Predictions of a model fitted to DFT for possibly hypothetical materials (not calculations):

When rocksalt neptunium antimonide (331) is calculated with ML-r2SCAN+rVV10, the vacuum work function is 3.84 eV. We ran ML-r2SCAN+rVV10 on RhFe3Cr15V5 (100) (space group Cmmm, #65) and found that its vacuum work function is 4.72 eV.